* non-crystalline Te73Se11Ge8Ag8: ML-r²SCAN+rVV10 (remark: a learned potential made the glass) volumetric mass density 5.85 g/cm³
* non-crystalline As52Sb36Ge12: ML-r²SCAN+rVV10 (remark: a learned potential made the glass) volumetric mass density 5.52 g/cm³
* non-crystalline TiO2-Nb2O5-GeO2-Ta2O5 (13.7 mol% GeO2, 10.9 mol% Nb2O5 and 3.4 mol% Ta2O5, balance TiO2): ML-r²SCAN+rVV10 (remark: a learned potential made the glass) volumetric mass density 4.38 g/cm³
* non-crystalline Te48Sb39As13: ML-r²SCAN+rVV10 (remark: a learned potential made the glass) volumetric mass density 5.82 g/cm³
* amorphous Fe57Ni34Nb9: ML-r2SCAN (remark: a learned potential made the glass) volumetric mass density 8.24 g/cm³
* amorphous Bi39Ba32Zr19Nb10 oxide: ML-r²SCAN+rVV10 (remark: a learned potential made the glass) volumetric mass density 6.32 g/cm³
* non-crystalline As54Hf18Se17La11: ML-r²SCAN+rVV10 (remark: a learned potential made the glass) volumetric mass density 7.01 g/cm³
* amorphous Si25As5Te46Sb24: ML-r²SCAN+rVV10 (remark: a learned potential made the glass) volumetric mass density 4.91 g/cm³